These calculated values have been blurred a little, so none is exact

Within approximate HSE06, the (Li_i + Pt_Si) complex in diamond cubic elemental silicon (No. 227) is found to have a (0/−) acceptor level below the conduction band of -0.18 eV.